# Learned estimates of DFT results for materials that may not exist

Formula	Space group	Functional	Single-crystal elastic constant C11 [GPa]
Cr2Co2CuSiIr2	#63	ML-r2SCAN meta-GGA	337